## SnAgAl (P$\bar{6}$2m), (11$\bar{2}$0) face
ML-r2SCAN meta-GGA results
specific surface energy: 0.5 J m⁻²

## Gd2InGaO6 (I4/mcm)
ML-HSE06 hybrid DFT results
formation energy: -2.6 eV/atom

## CaMgSi (Pnma), (010) face, from the bulk band edges
ML-HSE06 hybrid DFT results
valence band maximum below the vacuum level: 3.4 eV

## junction between InAsP (43.75% P) and In$_{0.25}$Ga$_{0.75}$As$_{0.5}$Sb$_{0.5}$ (substrate: InP(001))
ML-HSE06 with spin–orbit coupling results
remark: this method failed a lab check
valence band discontinuity ΔE$_{v}$ (positive if higher in InAs$_{0.5625}$P$_{0.4375}$): -0.6 eV

## Im-3m Mo(110) on Pbca PdSe2(001)
ML-r²SCAN+rVV10 with HSE06 band edges results
remark: this method failed a lab check
E$_{c}$ − E$_{F}$ at the interface: 0.4 eV

## hafnium (Hf) (P6$_{3}$/mmc), dilute Ag impurity
ML-r2SCAN meta-GGA results
heat of solution ΔH$_{sol}$ from the pure element: 0.4 eV

## a-Si$_{0.47}$Al$_{0.39}$P$_{0.14}$O$_{0.842}$N$_{0.689}$
ML-r²SCAN with HSE06's shift results
remark: a learned potential made the glass; this method failed a lab check
predicted optical band gap (Tauc): 5.2 eV

## TiAl(101)/CaF$_{2}$(110) (fluorite structure) interface
ML-r²SCAN+rVV10 results
remark: this method failed a lab check
ideal work of separation: 0.7 J m⁻²